Machine-learning estimates, not calculations

formula & symmetry & system & method & migration barrier [eV] \\
\hline
SiC & F-43m & Cu migration by the interstitial mechanism, 3C, charge 0 & ML-predicted r²SCAN & 1.48 \\